Calculated results with some random noise added

Crystal, Symmetry, Case, Theory, Remark, Transition level below conduction band (-7/-8) [eV]
HfZrO4, Pc, "W on Hf's site next to a vacancy of Zr, an ordered alloy", approximate HSE, some electrons of W_Hf–v_Zr(-7) may be the host's own; W_Hf–v_Zr(-7) may not be converged; some electrons of W_Hf–v_Zr(-8) may be the host's own; W_Hf–v_Zr(-8) may not be converged; the host may rearrange around W_Hf–v_Zr(-8); a level of W_Hf–v_Zr may be missing, 0.11